# Learned estimates of DFT results for possibly hypothetical materials (not first-principles results)

| crystal | symmetry | functional | result |
|---|---|---|---|
| Sc4Pd3H12 | Im-3m | ML-r²SCAN | Drude plasma frequency 3.42 eV |
| La2YZn4GaRu3 | Cmce | ML-r²SCAN | Drude plasma frequency 2.93 eV |
| Fe2RhPt2 | C2/m | ML-r²SCAN | Drude plasma frequency 4.57 eV |
| TaNbReIn | P1 | ML-r²SCAN | Drude plasma frequency 1.88 eV |
| Mg3Cd12Si6Rh | P63/mmc | ML-r²SCAN | Drude plasma frequency 3.28 eV |
| Fe5Si | Cmmm | ML-r²SCAN | Drude plasma frequency 5.13 eV |
| La2Y6Ta3Pt | P-3m1 | ML-r²SCAN+rVV10 | Drude plasma frequency 2.45 eV |
| Cu5Pd6 | I4/mmm | ML-r²SCAN, from the Fermi surface | mean intraband plasma frequency 5.30 eV |
| SrMg6ZrRh5 | P4/mmm | ML-r²SCAN | Drude plasma frequency 3.44 eV |
| Zr2ZnIr5B2 | P4/mbm | ML-r²SCAN | Drude plasma frequency 3.20 eV |
| Sr2CuHfS5 | Cmc21 | ML-r²SCAN | Drude plasma frequency 1.55 eV |
| Y6ZrBe13VW2 | Immm | ML-r²SCAN | Drude plasma frequency 2.37 eV |
| Mg4In5Sn | P4mm | ML-r²SCAN | Drude plasma frequency 7.74 eV |
| ZrTa | Pmma | ML-PBEsol, from the Fermi surface | mean intraband plasma frequency 4.32 eV |
| Sc3Ni | Cmcm | ML-r²SCAN | Drude plasma frequency 2.15 eV |
| Ti2Pd2GaAl | P3m1 | ML-r²SCAN | Drude plasma frequency 2.59 eV |
| Sc3AlAs4 | Immm | ML-r²SCAN | intraband plasma energy at the r2SCAN level 2.28 eV |
| MgAlFe3Cu2Rh3 | P4/mmm | ML-r²SCAN | Drude plasma frequency 4.23 eV |
| Ca2ZnIn7 | P-4m2 | ML-r²SCAN | Drude plasma frequency 4.37 eV |
| Pd7Te3 | C2/m | ML-r²SCAN | Drude plasma frequency 3.43 eV |
| Rb4AgCe3Se8 | R-3m | ML-r²SCAN+rVV10 | Drude plasma frequency 0.36 eV |
| Mg3Ru5O15 | Pmm2 | ML-r²SCAN, from the Fermi surface | mean intraband plasma frequency 1.23 eV |
| Sc2Fe | C2/c | ML-r²SCAN | Drude plasma frequency 1.68 eV |
| La5YSn3 | P63/mcm | ML-r²SCAN | Drude plasma frequency 2.34 eV |